# Approximate values from a learned model for possibly hypothetical materials

We ran ML-r²SCAN on Co2 Fe4 Ga1 Sb2 (space group Cmcm) and found that its vibrational energy at 0 K is 31.5 meV/atom.
When Al3 P1 S3 (space group Pmn2₁) is calculated with ML-r²SCAN+rVV10, the vibrational energy at 0 K is 54.8 meV/atom.
When Hg3 Mg1 S4 (space group P4̄3m) is calculated with ML-r²SCAN, the vibrational energy at 0 K is 31.6 meV/atom.
When S3 Th1 (space group Pm3̄m) is calculated with ML-r²SCAN, the vibrational energy at 0 K is 34.8 meV/atom.
When Cd1 K1 Mg1 Pr1 S4 (space group P1̄) is calculated with ML-r²SCAN+rVV10, the vibrational energy at 0 K is 33.7 meV/atom.
We ran ML-r²SCAN on As12 Ge6 Mg2 Ni3 Zn1 (space group P1) and found that its vibrational energy at 0 K is 33.7 meV/atom.
When CoP (space group Pnma) is calculated with ML-r²SCAN, the vibrational energy at 0 K is 51.2 meV/atom.
When N1 Nb6 (space group P3̄1m) is calculated with ML-r²SCAN, the vibrational energy at 0 K is 41.0 meV/atom.